Surrogate-model predictions

ML-predicted r²SCAN+rVV10 run on CuGaSe₂(110) on NdPdBi(110) finished: work per unit area to separate the interface into two free surfaces = 1 J m⁻²
ML-predicted r²SCAN+rVV10 run on Pm-3m Cu3Au(100) on P42/m La2Pd2O5(100) (remark: this method failed a lab check: work of separation) finished: work per unit area to separate the interface into two free surfaces = 1.39 J m⁻²
ML-predicted r²SCAN+rVV10 run on F-43m ScPdSb(110) on R-3m RbLaSe2(10-14) finished: work per unit area to separate the interface into two free surfaces = 0.8 J m⁻²
ML-predicted r²SCAN+rVV10 run on C2/m TaSb2(10-1) on Cmcm CaPtO3(010) (remark: this method failed a lab check: work of separation) finished: work per unit area to separate the interface into two free surfaces = 1.04 J m⁻²
ML-predicted r²SCAN+rVV10 run on Cmce Ga(111) on Pnma SrZnO2(001) (remark: this method failed a lab check: work of separation) finished: work per unit area to separate the interface into two free surfaces = 1.47 J m⁻²
ML-predicted r²SCAN+rVV10 run on Pnma TaVO5(010) on P-3m1 CaZn2P2(0001) finished: work per unit area to separate the interface into two free surfaces = 0.58 J m⁻²
ML-predicted r²SCAN+rVV10 run on Fm-3m Rh(110) on F-43m ScNiSb(110) (remark: this method failed a lab check: work of separation) finished: work per unit area to separate the interface into two free surfaces = 3.44 J m⁻²
ML-predicted r²SCAN+rVV10 run on I-42d CuInS2(110) on F-43m HoNiSb(110) finished: work per unit area to separate the interface into two free surfaces = 1.49 J m⁻²
ML-predicted r²SCAN+rVV10 run on FeS₂(100) on NaLuS₂(10-14) finished: work per unit area to separate the interface into two free surfaces = 0.93 J m⁻²
ML-predicted r²SCAN+rVV10 run on HgPo(110) on Cu₂ZnSiTe₄(001) (remark: this method failed a lab check: work of separation) finished: work per unit area to separate the interface into two free surfaces = 0.7 J m⁻²
ML-predicted r²SCAN+rVV10 run on CuAu(101) coating on NbSi₂(0001) (C40 type) (remark: this method has passed no lab check, and failed one on pairs that react) finished: reversible work per unit area to separate the interface into two free surfaces = 3.03 J m⁻²
ML-predicted r²SCAN+rVV10 run on CuS(0001) on Bi₂Te₃(0001) (remark: this method failed a lab check: work of separation) finished: work per unit area to separate the interface into two free surfaces = 0.56 J m⁻²
ML-predicted r²SCAN+rVV10 run on cubic GeTe(110) on Te₂O₅(001) finished: work per unit area to separate the interface into two free surfaces = 0.62 J m⁻²
ML-predicted r²SCAN+rVV10 run on P6/mmm CoSn(0001) on P63/mmc Zr2N2S(0001) (remark: this method failed a lab check: work of separation) finished: work per unit area to separate the interface into two free surfaces = 2.4 J m⁻²
ML-predicted r²SCAN+rVV10 run on PrMg₂(100) on NbO(100) finished: work per unit area to separate the interface into two free surfaces = 2.7 J m⁻²
ML-predicted r²SCAN+rVV10 run on NbRh₃(100) on TbHg(111) finished: work per unit area to separate the interface into two free surfaces = 3.59 J m⁻²
ML-predicted r²SCAN+rVV10 run on InGaN₂(100) [wurtzite (11-20)] on MgGeAs₂(100) finished: work per unit area to separate the interface into two free surfaces = 1.78 J m⁻²
ML-predicted r²SCAN+rVV10 run on BiInO₃(100) on SrTiO₃(100) finished: work per unit area to separate the interface into two free surfaces = 1.32 J m⁻²
ML-predicted r²SCAN+rVV10 run on P63/mmc Ta2AlC(0001) on Pnma BaH2(001) (remark: this method failed a lab check: work of separation) finished: work per unit area to separate the interface into two free surfaces = 1.41 J m⁻²
ML-predicted r²SCAN+rVV10 run on CuZn(110) on Li2CO3(001) (zabuyelite structure) (remark: this method failed a lab check: a work of adhesion's change between two substrates) finished: reversible work per unit area to separate the interface into two free surfaces = 0.39 J m⁻²
ML-predicted r²SCAN+rVV10 run on TaSb₂(20-1) on ZrSiO₄(110) (remark: this method failed a lab check: work of separation) finished: work per unit area to separate the interface into two free surfaces = 0.34 J m⁻²
ML-predicted r²SCAN+rVV10 run on NiAl(110) on LiGaO2(010) (β-NaFeO2 structure) (remark: this method failed a lab check: a work of adhesion's change between two substrates) finished: reversible work per unit area to separate the interface into two free surfaces = 1.56 J m⁻²
ML-predicted r²SCAN+rVV10 run on Hf₃Al₃C₅(0001) on PtCoO₂(0001) finished: work per unit area to separate the interface into two free surfaces = 5.76 J m⁻²
ML-predicted r²SCAN+rVV10 run on Fm-3m SrO(100) on R-3m CuGaO2(01-12) finished: work per unit area to separate the interface into two free surfaces = 0.83 J m⁻²
ML-predicted r²SCAN+rVV10 run on Pd₇Se₂(001) on Hf(0001) finished: work per unit area to separate the interface into two free surfaces = 4.37 J m⁻²
ML-predicted r²SCAN+rVV10 run on CuAl₂(110) on NiMnSb(100) finished: work per unit area to separate the interface into two free surfaces = 2.97 J m⁻²
ML-predicted r²SCAN+rVV10 run on TaSi₂(0001) on SrCaGe(001) (remark: this method failed a lab check: work of separation) finished: work per unit area to separate the interface into two free surfaces = 1.79 J m⁻²
ML-predicted r²SCAN+rVV10 run on FePd(001) on SrN₆(001) (remark: this method failed a lab check: work of separation) finished: work per unit area to separate the interface into two free surfaces = 1.98 J m⁻²
ML-predicted r²SCAN+rVV10 run on CuInSe₂(101) on TlSe(100) finished: work per unit area to separate the interface into two free surfaces = 0.48 J m⁻²
ML-predicted r²SCAN+rVV10 run on Hf₂Ge(112) on hexagonal MoTe₂(0001) (remark: this method failed a lab check: work of separation) finished: work per unit area to separate the interface into two free surfaces = 1.27 J m⁻²
ML-predicted r²SCAN+rVV10 run on Pn-3m Ag2O(110) on I-42d AgAlTe2(101) finished: work per unit area to separate the interface into two free surfaces = 1.16 J m⁻²
ML-predicted r²SCAN+rVV10 run on V₂AlC(0001) on SrMg(100) finished: work per unit area to separate the interface into two free surfaces = 2.43 J m⁻²